Estimated by a model fitted to DFT

Compound & Space group & Case & Functional & Result \\
\hline
monoclinic hafnium(IV) oxide & P21/c & pair made of Be in an interstitial position and a Sc dopant on a Hf site & ML-predicted HSE06 & binding energy for neutral pair from neutral constituents (positive if bound) 3.86 eV \\
B4 zinc monoxide & - & pair made of Cu in an interstitial position and an In dopant on a Zn site & ML-estimated HSE06 & binding energy for In(Zn)^{+1} + Cu(i)^{+2} → (In(Zn)–Cu(i))^{+3} (positive if bound) -1.1 eV \\
diamond cubic elemental silicon & Fd-3m & pair made of Na in an interstitial position and substitutional As & ML-predicted HSE06 & binding energy for neutral pair from neutral constituents (positive if bound) 0.09 eV \\
monoclinic ZrO2 & P21/c & W on Zr's site next to interstitial C & ML-HSE06 & binding energy for W(Zr)^{+2} + C(i)^{+2} → (W(Zr)–C(i))^{+4} (positive if bound) 0.18 eV \\
beta-trisilicon tetranitride & - & pair made of a Ge dopant on a Si site and a Br dopant on a N site & surrogate HSE06 & binding energy for neutral pair from neutral constituents (positive if bound) 1.51 eV \\
2H-tungsten(IV) selenide & P63/mmc & pair made of an In dopant on a W site and a Ga dopant on a W site & ML-HSE06 & binding energy for neutral pair from neutral constituents (positive if bound) 0.64 eV \\
zinc-blende aluminium arsenide & - & pair made of a Ta dopant on an Al site and a Mg dopant on an Al site & ML-HSE06 & binding energy for neutral pair from neutral constituents (positive if bound) 1.79 eV \\
magnesium monoxide & Fm-3m & pair made of C in an interstitial position and an Al dopant on a Mg site & ML-predicted HSE06 & binding energy for Al(Mg)^{+1} + C(i)^{+1} → (Al(Mg)–C(i))^{+2} (positive if bound) -0.14 eV \\